Neural-network predictions for real and hypothetical materials (not first-principles results)

GaSe(0001) (P63/mmc) contacted by FeCo(110) / ML-r2SCAN+rVV10 with HSE06 band edges (remark: this method failed a lab check) / Schottky barrier to the conduction band 0.61 eV
Im-3m Ta(100) on Pa-3 ZnSe2(110) / ML-r2SCAN+rVV10 with HSE06 band edges (remark: this method failed a lab check) / Schottky barrier to the conduction band 0.84 eV
Pm-3m MgPd(110) on I41/a HfGeO4(001) / ML-r2SCAN+rVV10 with HSE06 band edges (remark: this method failed a lab check) / Schottky barrier to the conduction band 1.46 eV
Ba2PbO4(001) contacted by Ca(100) / ML-r2SCAN+rVV10 with HSE06 band edges (remark: this method failed a lab check) / Schottky barrier to the conduction band -0.36 eV
monoclinic HfZrO4(102) [ferroelectric hafnia (210)] contacted by hexagonal Co(0001) / ML-r2SCAN+rVV10 with HSE06 band edges (remark: this method failed a lab check) / Schottky barrier to the conduction band 2.11 eV
BeS(110) contacted by Al(111) / ML-r2SCAN+rVV10 with HSE06 band edges (remark: this method failed a lab check) / Schottky barrier to the conduction band 1.40 eV
Ba3TiS5(001) contacted by HfC(100) / ML-r2SCAN+rVV10 with HSE06 band edges (remark: this method failed a lab check) / Schottky barrier to the conduction band 1.05 eV
ZnTe(110) contacted by TiRu(100) / ML-r2SCAN+rVV10 with HSE06 band edges (remark: this method failed a lab check) / Schottky barrier to the conduction band 1.02 eV
Na2Pt(111) (Fm-3m) contacted by Ca(111) / ML-r2SCAN+rVV10 with HSE06 band edges (remark: this method failed a lab check) / Schottky barrier to the conduction band -0.03 eV
InSe(0001) (P-6m2) contacted by Zr(0001), fit 2 / ML-r2SCAN+rVV10 with HSE06 band edges (remark: this method failed a lab check) / Schottky barrier to the conduction band 0.72 eV
BiNbO4(010) contacted by Ti6O(10-10) / ML-r2SCAN+rVV10 with HSE06 band edges (remark: this method failed a lab check) / Schottky barrier to the conduction band 0.68 eV
Bi2O2Se(103) contacted by TaAs2(100) / ML-r2SCAN+rVV10 with HSE06 band edges (remark: this method failed a lab check) / Schottky barrier to the conduction band -0.39 eV
Pm-3m YMg(100) on P213 FeSi(110) / ML-r2SCAN+rVV10 with HSE06 band edges (remark: this method failed a lab check) / Schottky barrier to the conduction band 0.82 eV
Nd2O3(0001) contacted by HfB12(110), fit 2 / ML-r2SCAN+rVV10 with HSE06 band edges (remark: this method failed a lab check; 4f levels left out) / Schottky barrier to the conduction band 1.88 eV
Fm-3m LuS(100) on Pm-3m Sr3BiN(100) / ML-r2SCAN+rVV10 with HSE06 band edges (remark: this method failed a lab check) / Schottky barrier to the conduction band 0.21 eV
HgCdO2(100) contacted by ErMg(100) / ML-r2SCAN+rVV10 with HSE06 band edges (remark: this method failed a lab check; 4f levels left out) / Schottky barrier to the conduction band -0.16 eV
SrBi2O4(100) contacted by PdCoO2(0001) / ML-r2SCAN+rVV10 with HSE06 band edges (remark: this method failed a lab check) / Schottky barrier to the conduction band 0.80 eV
K2Te(111) contacted by WTe2(001) / ML-r2SCAN+rVV10 with HSE06 band edges (remark: this method failed a lab check) / Schottky barrier to the conduction band 2.40 eV
CdF2(111) contacted by MoP(0001) / ML-r2SCAN+rVV10 with HSE06 band edges (remark: this method failed a lab check) / Schottky barrier to the conduction band 0.29 eV
GaP(110) contacted by Pt2Si3(0001) / ML-r2SCAN+rVV10 with HSE06 band edges (remark: this method failed a lab check) / Schottky barrier to the conduction band 1.41 eV
I41/amd WB(001) on P-3m1 ZrSe2(0001) / ML-r2SCAN+rVV10 with HSE06 band edges (remark: this method failed a lab check) / Schottky barrier to the conduction band 0.09 eV
BeS(110) contacted by Fe(110) / ML-r2SCAN+rVV10 with HSE06 band edges (remark: this method failed a lab check) / Schottky barrier to the conduction band 1.30 eV
P-31c Ti3O(0001) on Fddd RuGa2(010) / ML-r2SCAN+rVV10 with HSE06 band edges (remark: this method failed a lab check) / Schottky barrier to the conduction band 0.71 eV
CdZnTe2(100) [zincblende (110)] contacted by AlB2-type YSi2(11-20), fit 2 / ML-r2SCAN+rVV10 with HSE06 band edges (remark: this method failed a lab check) / Schottky barrier to the conduction band 0.73 eV